Estimates, from a fitted model

Each compound, then its ML-estimated band gap [eV]
AsBaBiO₅ 3.5
Sr₀.₉₈La₀.₀₂ZrO₃ 5.6
Ga0.05H15Se2C12S0.95 2.2
Zn₀.₉₁Co₀.₀₉O 3.3
BiFeMgO₄ 2.0
cesium tetraiodozincate (Cs₂ZnI₄) (P2₁, monoclinic) 4.4
GaSb₀.₉₇N₀.₀₃ 0.57
CdCuGaSe₃ 1.7
BeKSb 1.4
OH₃I₀.₉₅Br₀.₀₅ 4.4
Sn₀.₀₈Te₀.₂Eu₀.₈O₀.₉₂ 1.4
Ga₁.₉₅Cu₀.₀₄S₂.₉₆ 2.8
Na₀.₀₂K₁.₉₈La₂Ti₃O₁₀ 3.5
Al₄S₄Se₄Ti 1.3
CsS₂Y (R3̄m, rhombohedral) 3.9
CeO₄Pt 1.8
Na0.1K1.9S 2.5
Sb₀.₄₆GaP₀.₅₄ 1.5
AsCdClS₂ 2.5
Ba₃S₇Sn₀.₁Zr₁.₉ (P4₂/mnm, tetragonal) 1.3
Ca₂CrO₆Sb 2.6
Cu₁.₄₈Ag₀.₃₇Zn₀.₆₆Cd₀.₄₄SnS₄.₁ 1.4
BaHgGeO4 3.3
Fe2BV3O12 2.2